| formula | space group | case | method | remark | result |
|---|---|---|---|---|---|
| Ag<sub>2</sub>HgGeTe<sub>2</sub>Se<sub>2</sub> | C2, monoclinic | H at an interstitial site (H<sub>i</sub>) | an ML model of the study of a defect (r²SCAN+rVV10, against HSE06's band edges) | further charges may be stable | ΔE<sub>f</sub> of the defect at midgap under optimal growth conditions for its formation 1.14 eV |
| Cs<sub>2</sub>MnO<sub>3</sub> | Cmcm, orthorhombic | Cs on the Mn site (CsMn), growth conditions most conducive to defect formation | ML-r²SCAN with HSE06 band edges | further charges may be stable | defect formation energy at mid-gap 3.71 eV |
| amorphous Al49S33Se18 | - | - | ML-r²SCAN+rVV10 | a learned potential made the glass | ΔE<sub>form</sub> -0.95 eV atom⁻¹ |
| CaMn<sub>2</sub>ZnO<sub>6</sub> | P-3, trigonal | - | ML-HSE06 hybrid DFT | - | ion-clamped dielectric constant 4.96 |
| La<sub>2</sub>Pt<sub>4</sub>In<sub>5</sub> | R-3m, rhombohedral | - | ML-r2SCAN meta-GGA | - | Drude plasma frequency 3.68 eV |
| stack with a mixed oxide of thorium (75%) and gallium (25%) between amorphous SiO<sub>2</sub> and amorphous HfO<sub>2</sub> | - | - | ML-r2SCAN meta-GGA | a learned potential made the glass; this method failed a lab check; the HfO2 is largely crystalline | ΔV<sub>th</sub> -0.291 V |
| CrTe<sub>2</sub> homobilayer | - | - | ML-r²SCAN+rVV10 | this method failed a lab check | work of separation 0.509 J/m^2 |
| ZrScSn<sub>6</sub>RhAu<sub>5</sub> | R3m, rhombohedral | - | ML-r2SCAN meta-GGA | - | formation energy from the elements -0.39 eV atom⁻¹ |
| Ca<sub>4</sub>FeSbAs<sub>3</sub>F<sub>16</sub> | P-1, triclinic | - | ML-r2SCAN meta-GGA | - | electron effective mass m* 4.3 m₀ |
| NaInO2 | R-3m | neutral Na vacancy, Na-rich | ML-r2SCAN meta-GGA | - | formation enthalpy 4.65 eV |
| Mg8TeSe7 | Pn-3 | - | ML-r²SCAN+rVV10 | - | incompressibility 51.3 GPa |
| SnSe(010) (Cmcm)/MgMoN<sub>2</sub>(10-14) interface | - | - | ML-r²SCAN+rVV10 | this method failed a lab check | work of separation 1.10 J/m^2 |